crystal; symmetry; theory; electron effective mass m* [m_0]
MgNi₂H₄PtF₆; P1; ML-r²SCAN, without spin-orbit coupling, over all directions; 7